Machine-learning estimates, not calculations

When the nearest-neighbour configuration of Se substituting for O and the Ge_Zn substitutional defect in InGaZnO4 [P2/m] (an ordered alloy) is calculated with estimated HSE06, the pair binding energy for a Fermi level at the conduction band's bottom is -0.06 eV.

We ran estimated r2SCAN on the +3 state of mobile interstitial Co in wurtzite AlN and found that its migration barrier is 2.76 eV.

When a single Ag atom replacing Ga adjacent to substitutional In on the Ga site in zinc-blende GaAs is calculated with ML-predicted HSE06 (remark: shallow levels aren't counted), the transition level above valence band (-1/-2) is 0.59 eV.

When the Sn_Ga-Cu_i complex in wurtzite GaN is calculated with ML-estimated HSE06 (remark: shallow levels aren't counted), the +2/0 charge-state transition energy above the VBM is 2.52 eV.

We ran surrogate HSE06 on Cu at a site normally held by Al and Ti occupying one Al site side by side in θ-Al2O3 and found that its binding energy (attraction positive) for Cu_Al(0) + Ti_Al(+1) → Cu_Al–Ti_Al(+1) is 0.22 eV.

We ran ML-estimated HSE06 on the Te_P-Y_Ga complex in zinc-blende GaP [F-43m] and found that its binding energy, neutral complex from neutral partners is -0.01 eV.

We ran ML-estimated HSE06 on interstitial O with the La-on-Hf substitution as its nearest neighbour in HfZrO4 [Pc] (an ordered alloy) and found that its binding energy (positive if they attract) (La_Hf(0) + O_i(+2) → La_Hf–O_i(+2)) is 0.87 eV.

We ran ML-HSE06 on substitutional Li on the Hf site with the Ag-on-Hf substitution as its nearest neighbour in HfO2 [Pca21] (remark: shallow levels aren't counted) and found that its position of the -1/-2 level above the VBM is 1.3 eV.

We ran ML-HSE06 on the Br_Si-V_C complex in 4H-SiC (remark: shallow levels aren't counted) and found that its ε(+2/+1) − E_V is 0.89 eV.

We ran surrogate HSE06 on a single Ge atom replacing B paired with the Ga_B substitutional defect at nearest-neighbour distance in zinc-blende BAs and found that its binding energy (positive if they attract) (Fermi level at the conduction band's bottom) is -0.11 eV.

We ran estimated HSE06 on S at an O site beside N in place of one O atom in wurtzite BeO [P63mc] (remark: shallow levels aren't counted) and found that its energy of the +3/+2 transition below the conduction band bottom is 9.32 eV.

We ran ML-predicted HSE06 on a complex of P at a site normally held by C and one Cl atom in an interstitial position at nearest-neighbour separation in C [Fd-3m] and found that its binding energy for all-neutral constituents is 1.9 eV.

We ran ML-estimated HSE06 on Y occupying one Ga site and N at a site normally held by O side by side in monoclinic Ga2O3 (remark: shallow levels aren't counted) and found that its location of ε(0/-1) above the valence band edge is 2.39 eV.

When tin on the titanium site beside scandium on the titanium site in rutile (TiO2) is calculated with ML-predicted HSE06, the binding energy with pair and constituents neutral is -0.06 eV.

We ran ML-predicted DFT-HSE06 on a Ga-for-As substitution paired with vanadium at an interstitial site in B3 AlAs and found that its association energy (isolated defects minus complex) for neutral pair from neutral constituents is 2.46 eV.

When Si at a site normally held by Hf adjacent to the C-on-Hf substitution in hafnon (HfSiO4) is calculated with ML-estimated HSE06 (remark: shallow levels aren't counted), the 0/-2 level, VBM-referenced is 4.6 eV.